Calculated results with some random noise added

approximate HSE06 predicts that Mg on Si's site next to Si on C's site in 4H-SiC has a complex binding energy for total charge +3 of 4.26 eV. approximate HSE06 predicts that one Mg atom in place of a host Hf atom and the Sn-on-Hf substitution side by side in monoclinic HfO2 has an association energy for Mg_Hf(-2) + Sn_Hf(0) → Mg_Hf–Sn_Hf(-2) of -0.12 eV. approximate HSE06 gives substitutional Hf on the Zr site paired with an extra F atom between lattice sites at nearest-neighbour distance in monoclinic ZrO2 (remark: Hf_Zr–F_i(+1) can rearrange into a lower defect; Hf_Zr–F_i can rearrange into a lower defect; F_i(+1) can rearrange into a lower defect; F_i can rearrange into a lower defect) a fixed-charge binding energy for Hf_Zr(0) + F_i(+1) → Hf_Zr–F_i(+1) of 0.02 eV. approximate HSE06 gives Mn replacing a Ga atom beside substitutional Be on the Ga sublattice in wurtzite GaN (space group P63mc) a reaction energy gain for Be_Ga(-1) + Mn_Ga(+1) → Be_Ga–Mn_Ga(0) of 0.47 eV. approximate HSE06 gives substitutional N on the O site in the first coordination shell of one Ga atom in place of a host Mg atom in rock-salt MgO (remark: Ga_Mg–N_O(+4) may not be converged) a reaction energy gain for Ga_Mg(+1) + N_O(+3) → Ga_Mg–N_O(+4) of -0.66 eV. approximate HSE06 gives a vacant Si site adjacent to Pt at a site normally held by Si in diamond cubic Si (space group Fd-3m) a binding energy with the Fermi level at the valence band's top of 1.72 eV. approximate HSE06 predicts that substitutional Mg on the Si site directly beside Mg occupying one Si site in α-quartz SiO2 (remark: Mg_Si–Mg_Si(-3) may not be converged; Mg_Si–Mg_Si can rearrange into a lower defect) has a charge-conserving binding energy for Mg_Si(-2) + Mg_Si(-1) → Mg_Si–Mg_Si(-3) of -0.8 eV. approximate HSE06 predicts that the nearest-neighbour configuration of the O_i defect and interstitial H in bixbyite In2O3 has a binding energy of the complex formed via H_i(+1) + O_i(-2) → H_i–O_i(-1) of 0.92 eV. approximate HSE06 gives a single Si atom replacing Al and the Hf-on-Al substitution on neighbouring sites in α-Al2O3 (space group R-3c) a binding energy (positive if they attract) (Hf_Al(+1) + Si_Al(+1) → Hf_Al–Si_Al(+2)) of -0.55 eV. approximate HSE06 predicts that In on Ga's site next to Mg on Ga's site in zinc-blende GaAs (space group F-43m) has a binding energy (positive if they attract) (Fermi level at the conduction band's bottom) of -0.02 eV. approximate HSE06 gives an extra H atom between lattice sites and Na substituting for Ca side by side in CaF2 (space group Fm-3m) a complex binding energy, Na_Ca(-1) + H_i(-1) → Na_Ca–H_i(-2) of -0.22 eV. approximate HSE06 gives Ga substituting for Zn as a nearest neighbour of one Si atom in place of a host Ga atom in InGaZnO4 (space group P2/m) (an ordered alloy) a binding energy for Ga_Zn(+1) + Si_Ga(+1) → Ga_Zn–Si_Ga(+2) of -0.34 eV. approximate HSE06 gives the Hf_Si-V_Si pair in β-Si3N4 (remark: Hf_Si–v_Si(0) can rearrange into a lower defect; the host may rearrange around Hf_Si–v_Si(0); Hf_Si–v_Si can rearrange into a lower defect; v_Si can rearrange into a lower defect) a binding energy of the neutral pair of 1.47 eV. approximate HSE06 gives Si on B's site next to a vacancy of B in h-BN (remark: v_B can rearrange into a lower defect) a binding energy (positive if they attract) (Si_B(0) + v_B(-2) → Si_B–v_B(-2)) of 2.45 eV. approximate HSE06 predicts that the N_O-Ta_Hf complex in HfZrO4 (space group Pc) (an ordered alloy) (remark: the host may rearrange around N_O–Ta_Hf(+6); N_O–Ta_Hf(+6) may not be converged; the host may rearrange around N_O(+5); N_O(+5) may not be converged) has an energy released by the reaction N_O(+5) + Ta_Hf(+1) → N_O–Ta_Hf(+6) of -0.73 eV. approximate HSE06 predicts that a Hf_Al substitution next to an extra, interstitial N atom in wurtzite AlN has a fixed-charge binding energy for Hf_Al(+1) + N_i(-3) → Hf_Al–N_i(-2) of 2.59 eV. approximate HSE06 predicts that nitrogen in place of one oxygen atom paired with silicon substituting for gallium in β-Ga2O3 (space group C2/m) (remark: the host may rearrange around N_O–Si_Ga(+6); N_O–Si_Ga(+6) may not be converged) has a binding energy of the complex formed via N_O(+4) + Si_Ga(+1) + h⁺ → N_O–Si_Ga(+6) of -1.26 eV.